Neural-network predictions for possibly hypothetical materials (not first-principles results)

- monoclinic K4FeTe3(10-2) surface in P2_1/m, from the bulk band edges: ML-HSE06 hybrid DFT valence band maximum below the vacuum level 3.54 eV